Machine-learning estimates, not calculations

crystal; functional; remark; work of separation [J/m²]
cubic Nb3Sn(111) grown on rhombohedral NiBr2(0001); surrogate r2SCAN+rVV10; this method failed a lab check: work of separation; 0.59
hexagonal Ti2GaC(0001) grown on hexagonal K3P(0001); surrogate r2SCAN+rVV10; this method failed a lab check: work of separation; 0.57
tetragonal TiAl(101) grown on monoclinic MoO2(010); surrogate r2SCAN+rVV10; -; 3.42
Pnnm OsSb2(010) on Pm-3m CsHgF3(100); surrogate r2SCAN+rVV10; -; 1
Co(0001) on NaTaO3(010) (orthorhombic perovskite structure); surrogate r2SCAN+rVV10; this method failed a lab check: a work of adhesion's change between two substrates; 0.55
orthorhombic Ir2Si(010) grown on rhombohedral ZnTiO3(10-14); surrogate r2SCAN+rVV10; this method failed a lab check: work of separation; 1.28
Pb(001) on TiO2(001) (anatase structure); surrogate r2SCAN+rVV10; this method failed a lab check: a work of adhesion's change between two substrates; 0.51
orthorhombic PrScO3(101) grown on tetragonal Ba2CaWO6(001); surrogate r2SCAN+rVV10; -; 2.32
In(101) on MoB(110) (α-MoB structure); surrogate r2SCAN+rVV10; this method has passed no lab check, and failed one on pairs that react; 2.04
cubic RuAl(110) grown on cubic LaMg2(111); surrogate r2SCAN+rVV10; -; 3.02
Fm-3m ThSe(100) on P63/mmc Co(10-10); surrogate r2SCAN+rVV10; -; 3.17
Re(0001) on BiOCl(001) (matlockite structure); surrogate r2SCAN+rVV10; this method failed a lab check: a work of adhesion's change between two substrates; 0.46
trigonal Mg4Nb2O9(0001) grown on cubic PrN(100); surrogate r2SCAN+rVV10; -; 1.23
W(110) [Im-3m] grown on cubic KHgF3(110); surrogate r2SCAN+rVV10; this method failed a lab check: work of separation; 2.8
tetragonal YSi2(101) grown on tetragonal Ta2B(101); surrogate r2SCAN+rVV10; -; 4.16
P-3m1 Ti2O(0001) on I4/mcm Ta2Ni(211); surrogate r2SCAN+rVV10; -; 4.92